# Predictions of a model fitted to DFT for possibly hypothetical materials

ML-DD-r2SCANH with spin-orbit coupling predicts that SnHgCs₂S₄ [#121] has a predicted bandgap of 3.73 eV.
ML-r2SCAN+D4 gives BiSnTeSeI [R3m] an E_f of -0.41 eV/atom.
ML-DFT (r2SCAN) predicts that the Cd₂MgSb₂O₁₃(010) surface [#15] (from the bulk band edges) has an ionization potential (IP) of 6.75 eV.
ML-r2SCAN+rVV10 predicts that AuPt₃Ba₈ [#166] has a predicted bandgap of 0.00 eV.